Estimated by a model fitted to DFT

Within ML-predicted HSE06, the fluorine–carbon complex (F_{i}–C_{i}) in diamond-cubic germanium is found to have a pairing energy (> 0 is attractive) for C_{i}[+] + F_{i}[-] ⇌ (C_{i}-F_{i})[0] of 1.26 eV.
The sodium–aluminum complex (Na_{In}–Al_{Ga}) in indium gallium zinc oxide [P2/m, no. 10] (alloy with ordered site occupancy) was studied in estimated HSE06, where its pairing energy (> 0 is attractive) for Fermi level in the middle of the gap equals 0.01 eV.
Within ML-estimated HSE06, Ta migration by the interstitial mechanism in Al2O3 [C2/m] (θ-phase, charge +2) is found to have a migration barrier of 1.44 eV.
The sulfur–cadmium complex (S_{O}–Cd_{Si}) in α-quartz silicon(IV) oxide [P3221, no. 154] was studied in surrogate HSE06, where its pairing energy (> 0 is attractive) for Cd_{Si}[0] + S_{O}[0] ⇌ (Cd_{Si}-S_{O})[0] equals 3.96 eV.
H migration by the vacancy mechanism in SiC [F-43m] (3C, on Si's site, paired with a vacancy of Si, charge -1) was studied in ML-estimated r²SCAN, where its migration barrier equals 4.7 eV.
Cl on Se's site next to interstitial Na in zinc-blende ZnSe [F-43m] was studied in ML-predicted HSE06 (remark: shallow levels aren't counted), where its transition level ε(2+/0) measured from the VBM equals 2.27 eV.
The vacancy–sulfur complex (Vac_{Si}–S_{N}) in sinoite (disilicon dinitride oxide) was studied in estimated HSE06 (remark: shallow levels aren't counted), where its donor ionization energy (+/0) equals 5 eV.
The tantalum–lithium complex (Ta_{Zn}–Li_{Zn}) in wurtzite zinc monoxide was studied in ML-estimated HSE06 (remark: shallow levels aren't counted), where its transition level ε(2+/+) measured from the VBM equals 2.2 eV.
Migration of the S_{As}–Vac_{As} pair in zincblende aluminium arsenide [F-43m, no. 216] (neutral charge state) was studied in ML-predicted r²SCAN, where its migration barrier equals 2.52 eV.
Migration of the In_{Nb}–Vac_{Nb} pair in bcc columbium [Im-3m, no. 229] was studied in ML-predicted r²SCAN, where its migration barrier equals 1.06 eV.
Within ML-HSE06, Cl on S's site next to Cu on W's site in 2H-WS2 [P63/mmc] (remark: shallow levels aren't counted) is found to have a transition level ε(-/2-) measured from the VBM of 1 eV.
Within surrogate r²SCAN, N migration by the interstitial mechanism in HfSiO4 [I41/amd] (zircon-type, charge +1) is found to have a migration barrier of 1.83 eV.
The phosphorus–manganese complex (P_{As}–Mn_{Ga}) in ZB gallium monoarsenide was studied in ML-estimated HSE06, where its pairing energy (> 0 is attractive) for Mn_{Ga}[0] + P_{As}[0] ⇌ (Mn_{Ga}-P_{As})[0] equals 0.22 eV.
Within surrogate HSE06, the manganese–oxygen complex (Mn_{i}–O_{Si}) in c-elemental silicon is found to have a pairing energy (> 0 is attractive) for O_{Si}[0] + Mn_{i}[0] ⇌ (O_{Si}-Mn_{i})[0] of 2.15 eV.
A pair made of an interstitial vanadium atom and an oxygen vacancy defect in bixbyite diindium trioxide [Ia-3, no. 206] was studied in estimated HSE06, where its pairing energy (> 0 is attractive) for Fermi level at the conduction band minimum equals 0.7 eV.
Within ML-r²SCAN, Cr migration by the interstitial mechanism in BN [F-43m] (zinc-blende, charge 0) is found to have a migration barrier of 2.07 eV.
Within estimated HSE06, the titanium–sulfur complex (Ti_{Sn}–S_{O}) in cassiterite (tin(IV) oxide) is found to have a pairing energy (> 0 is attractive) for neutral defects of 0.15 eV.
The lithium–carbon complex (Li_{i}–C_{Ga}) in hexagonal gallium mononitride was studied in surrogate HSE06, where its pairing energy (> 0 is attractive) for C_{Ga}[+] + Li_{i}[+] ⇌ (C_{Ga}-Li_{i})[2+] equals 0.32 eV.
The vacancy–bromine complex (Vac_{O}–Br_{O}) in periclase (magnesium monoxide) was studied in ML-estimated HSE06, where its pairing energy (> 0 is attractive) for Br_{O}[+] + Vac_{O}[2+] ⇌ (Br_{O}-Vac_{O})[3+] equals -0.22 eV.
Hf_{i} migration in zincblende gallium(III) antimonide [F-43m, no. 216] (2+ charge state) was studied in surrogate r²SCAN, where its migration barrier equals 1.46 eV.
Within estimated HSE06, the vacancy–boron complex (Vac_{Si}–B_{Zr}) in zircon-type ZrSiO4 is found to have a pairing energy (> 0 is attractive) for Fermi level in the middle of the gap of -0.11 eV.
Fe on La's site next to a vacancy of La in hexagonal La2O3 [P-3m1] was studied in ML-HSE06, where its pairing energy (> 0 is attractive) for neutral defects equals 0.62 eV.
Within ML-predicted HSE06, the beryllium–aluminum complex (Be_{Ge}–Al_{Ge}) in zincblende SiGe (alloy with ordered site occupancy) is found to have a pairing energy (> 0 is attractive) for Al_{Ge}[-] + Be_{Ge}[2-] + h⁺ ⇌ (Al_{Ge}-Be_{Ge})[2-] of -0.23 eV.
P on O's site next to interstitial Li in monoclinic HfO2 [P21/c] was studied in ML-predicted HSE06 (remark: shallow levels aren't counted), where its transition level ε(0/2-) measured from the VBM equals 5.53 eV.
Within ML-estimated HSE06, the carbon–silver complex (C_{Te}–Ag_{Cd}) in zincblende cadmium(II) telluride [F-43m, no. 216] is found to have a pairing energy (> 0 is attractive) for Ag_{Cd}[0] + C_{Te}[0] + h⁺ ⇌ (Ag_{Cd}-C_{Te})[+] of 0.62 eV.
Within ML-HSE06, the silicon–molybdenum complex (Si_{Zr}–Mo_{Zr}) in m-zirconium(IV) oxide (remark: shallow levels aren't counted) is found to have a transition level ε(3+/2+) measured from the VBM of 0.33 eV.
Within estimated HSE06, Be on Ge's site next to In on Ge's site in rutile GeO2 [P42/mnm] is found to have a pairing energy (> 0 is attractive) for Be_{Ge}[0] + In_{Ge}[-] ⇌ (Be_{Ge}-In_{Ge})[-] of 0.61 eV.
The niobium–indium complex (Nb_{Mo}–In_{Mo}) in 2H-moly disulfide [P63/mmc, no. 194] was studied in ML-predicted HSE06, where its pairing energy (> 0 is attractive) for In_{Mo}[-] + Nb_{Mo}[-] ⇌ (In_{Mo}-Nb_{Mo})[2-] equals -0.49 eV.
B migration by the interstitial mechanism in Ir [Fm-3m] (fcc) was studied in ML-estimated r²SCAN, where its migration barrier equals 1.38 eV.
W migration by the interstitial mechanism in ZnS [F-43m] (zinc-blende, charge 0) was studied in estimated HSE06, where its migration barrier equals 1.24 eV.
Co_{i} migration in diamond-cubic carbon [Fd-3m, no. 227] (2+ charge state) was studied in surrogate r²SCAN, where its migration barrier equals 1.05 eV.
Within surrogate r²SCAN, Br_{i} migration in fluorite-type calcium difluoride [Fm-3m, no. 225] (3+ charge state) is found to have a migration barrier of 1.77 eV.